compound & symmetry & system & functional & remark & result \\
\hline
Ba$_{2}$MgSn$_{6}$ & P$\bar{3}$m1, trigonal & - & ML-r2SCAN & - & predicted bandgap 0.00 eV \\
(0 0 1)-oriented Tm$_{2}$OSe$_{2}$ surface & P2$_{1}$/c, monoclinic & from the bulk band edges & ML-r2SCAN & 4f levels left out & valence band maximum below the vacuum level 6.20 eV \\
a-ZrO$_{2}$ covered by MgNi & - & - & ML-r2SCAN & a learned potential made the glass & unrelaxed interfacial separation energy per unit area 2.06 J m-2 \\
Li$_{9}$Mg$_{2}$Zn$_{2}$ReN$_{8}$ & P2$_{1}$/m, monoclinic & - & ML-r2SCAN & - & r2SCAN-calculated ε$_{inf}$ 5.43 \\
Zn0.5625Cd0.4375Se/In0.0625Al0.9375As on InP(110) & - & - & ML-HSE06 + SOC & this method failed a lab check & valence-band edge of Zn$_{0.5625}$Cd$_{0.4375}$Se above that of In$_{0.0625}$Al$_{0.9375}$As -0.63 eV \\
Ti6Tc3C8N4 & P-1 & - & ML-r2SCAN & - & ΔH$_{f}$ -0.75 eV/atom \\
SrHfF$_{6}$ & Cmme, orthorhombic & V$_{\mathrm{F}}$ center & ML-HSE06 & further charges may be stable & acceptor level (0/−) above E$_{v}$ 8.50 eV \\
Ba$_{2}$GeTiO$_{5}$ & R$\bar{3}$, rhombohedral & - & ML-r2SCAN+rVV10 & - & m$_{e}$* 2.22 m_e \\
ruthenium diantimonide (110) (Pnnm) on germanium(111) (Fd$\bar{3}$m), coincidence cell 2 & - & - & ML-r2SCAN+rVV10 & this method failed a lab check & work of separation W$_{sep}$ 1.53 J m-2 \\
β-(Al$_{0.625}$Ga$_{0.375}$)$_{2}$O$_{3}$–β-Al$_{0.5}$In$_{0.5}$GaO$_{3}$ heterointerface (substrate: β-Ga$_{2}$O$_{3}$(001)) & - & - & an ML model of a dielectric-dependent hybrid + SOC & this method failed a lab check & valence-band edge of β-Al$_{1.25}$Ga$_{0.75}$O$_{3}$ above that of β-Al$_{0.5}$In$_{0.5}$GaO$_{3}$ -0.42 eV \\
PbZr$_{0.5}$Hf$_{0.5}$O$_{3}$–lead zirconate heterointerface (substrate: K$_{0.5}$Ag$_{0.5}$NbO$_{3}$(001)) & - & - & an ML model of a dielectric-dependent hybrid + SOC & this method failed a lab check & valence-band edge of PbZr$_{0.5}$Hf$_{0.5}$O$_{3}$ above that of PbZrO$_{3}$ -0.02 eV \\
a-Ge$_{53}$As$_{26}$Se$_{21}$ & - & - & ML-r2SCAN+rVV10 & a learned potential made the glass & volumetric mass density 4.98 g/cc \\
amorphous Co49Li35P16 oxide & - & - & ML-r2SCAN & a learned potential made the glass & total dielectric constant (electronic + ionic) 9.7 \\
amorphous 35.1Al$_{2}$O$_{3}$-40.5TiO$_{2}$-14.9HfO$_{2}$-9.5ZrO$_{2}$ (mol%) & - & - & ML-r2SCAN+rVV10 & a learned potential made the glass & volumetric mass density 4.48 g/cc \\
La3ZnO6 & P2/m & - & ML-r2SCANh & - & electronic part of the relative permittivity (ε$_{el}$) 4.85 \\
gadolinium titanate (100) (Fd$\bar{3}$m) on rubidium hexachlorotellurate (110) (Fm$\bar{3}$m) & - & - & ML-r2SCAN+rVV10 & this method failed a lab check & work of separation W$_{sep}$ 0.60 J m-2 \\
(1 3 1)-oriented Ta$_{2}$VN$_{3}$ surface & C2/m, monoclinic & - & ML-RPBE & - & RPBE adsorption energy of H -0.29 eV \\
Ba(110) on TiSi2(111) (C49 structure) & - & - & ML-r2SCAN+rVV10 & this method failed a lab check & work of separation W$_{sep}$ 1.77 J m-2 \\
Si20Ni3Mo4Au3 & P31m & - & ML-r2SCAN & - & predicted bandgap 0.00 eV \\
potassium tantalate–lanthanum scandate heterointerface (substrate: SrTiO$_{3}$(001)) & - & - & an ML model of a dielectric-dependent hybrid + SOC & this method failed a lab check & valence-band edge of KTaO$_{3}$ above that of LaScO$_{3}$ -0.29 eV \\
Cu2ZnTiSe4 & P-42m & Cu migration by the interstitial mechanism, charge: 1, path: the easiest & ML-HSE06 on a learned potential's paths & - & E$_{m}$ 0.17 eV \\
Ca$_{2}$ZnN$_{2}$(001) (I4/mmm)/indium phosphide (100) (F$\bar{4}$3m) heterostructure & - & - & ML-r2SCAN+rVV10 with HSE06 band edges & - & valence-band edge of Ca$_{2}$ZnN$_{2}$ above that of InP 0.31 eV \\
lanthanum indate (010)/iridium(111) interface & - & - & ML-r2SCAN+rVV10 & this method failed a lab check & work of separation W$_{sep}$ 2.14 J m-2 \\
c-BN(110) contacted by palladium diantimonide & - & - & ML-r2SCAN with HSE06 band edges & this method failed a lab check & E$_{c}$ − E$_{F}$ at the interface 2.52 eV \\
ScIn$_{7}$O$_{5}$ & Pm, monoclinic & neutral V$_{\mathrm{O}}$ center, O-rich & ML-r2SCAN & - & formation enthalpy 4.04 eV \\
amorphous Sb29Al23Se48 & - & - & ML-r2SCAN+rVV10 & a learned potential made the glass & ΔE$_{form}$ -0.53 eV/atom \\
amorphous La35N36Mg22Ti7 oxynitride with 12% N & - & - & ML-r2SCAN+rVV10 & a learned potential made the glass & ΔE$_{form}$ -2.64 eV/atom \\
Nb$_{7}$Ga$_{2}$ & P$\bar{3}$m1, trigonal & - & ML-r2SCAN & - & bare plasma frequency ω$_{pl}$ 3.69 eV \\
TbFe2Al2B & P4/mmm & (110) surface & ML-r2SCAN & - & work function φ 3.82 eV \\
BaCa$_{2}$Pb$_{4}$ & Immm, orthorhombic & - & ML-r2SCAN & - & incompressibility 33.8 GPa \\
CuCd$_{3}$InS$_{5}$ & C2, monoclinic & V$_{\mathrm{Cu}}$ center, in the growth that favours it most & ML-r2SCAN+rVV10 with HSE06 band edges & further charges may be stable & formation energy (E$_{F}$ = E$_{g}$/2) 0.52 eV \\
CuAuCrO$_{5}$ & P$\bar{1}$, triclinic & at 300 K & ML-r2SCAN+U & - & lattice thermal conductivity κ$_{pure}$ of isotopically pure material 2.97 W/(m K) \\